Estimated by a model fitted to DFT

formula  symmetry  case  theory  remark  result
monoclinic HfO2  -  extra N atom between lattice sites and a single F interstitial on neighbouring sites  estimated HSE06  shallow levels aren't counted  thermodynamic +3/+2 level above the valence band 0.38 eV
monoclinic ZrO2  -  Sb occupying one Zr site next to S at a site normally held by O  estimated HSE06  shallow levels aren't counted  ε(+1/-1) − E_V 3.62 eV
Al2O3  R-3c  S interstitial, q = 0, corundum  estimated HSE06  -  energy barrier for diffusion (excluding formation) 1.5 eV
rutile GeO2  P42/mnm  Be on Ge's site next to Sn on Ge's site  ML-predicted HSE06  shallow levels aren't counted  location of ε(0/-1) above the valence band edge 0.94 eV